Surrogate-model predictions

ErSb(100) deposited on ZrS₂(0001) was studied in ML-predicted r²SCAN+rVV10 (remark: this method failed a lab check: work of separation), where its work of separation equals 0.6 J/m².

the β-gallia-structured Ga₂O₃(100)/Ce(111) interface was studied in ML-predicted r²SCAN+rVV10 (remark: this method failed a lab check: a work of adhesion's change between two substrates), where its work of separation equals 1.5 J/m².